cubic ZnAl2O4 [Fd-3m, no. 227], Ti-on-Al substitution (TiAl); ML-HSE (remark: further charges may be stable); ε(0/−1) − Ev: 5.78 eV
rhombohedral RhPt2Si4 [R-3m, no. 166]; ML-r²SCAN; G: 55 GPa
β-In0.25Ga1.75O3/β-Al1.25In0.5Ga0.25O3 on β-Lu0.5Ga1.5O3(−201); an ML model of a dielectric-dependent hybrid + SOC (remark: this method failed a lab check); valence band offset of the first layer with respect to the second layer: 0.06 eV
cubic Lu4Sb3S [Pm-3m, no. 221]; ML-r²SCAN; bulk resistivity at room temperature: 24.5 μΩ-cm